Surrogate-model predictions for possibly hypothetical materials (not simulated directly)

- ZnSnP2(100)/AlN(11-20) heterojunction: ML-r²SCAN+rVV10 with HSE06 band edges barrier height for holes going from the film to the substrate 2.02 eV
- KMgF3(100)/Ca2ZnN2(001) heterojunction: ML-r²SCAN+rVV10 with HSE06 band edges barrier height for holes going from the film to the substrate -5.81 eV
- RbO(001)/cubic ZnS(110) heterojunction: ML-r²SCAN+rVV10 with HSE06 band edges barrier height for holes going from the film to the substrate 2.74 eV
- Zn2V2O7(021)/InP(110) heterojunction: ML-r²SCAN+rVV10 with HSE06 band edges barrier height for holes going from the film to the substrate -2.45 eV